Surrogate-model predictions for known or invented materials (not simulated directly)

Crystal & Space group & Theory & Drude plasma frequency [eV] \\
\hline
HfTi3Ni2 & Fmm2 & ML-r²SCAN & 2.4 \\
Ni6GaAl3Zr & C2/m & ML-r²SCAN & 3.6 \\
In2TeSe & I41/amd & ML-r²SCAN+rVV10 & 5.4 \\
Ag2ErGe2 & I4/mmm & ML-r²SCAN & 4.4 \\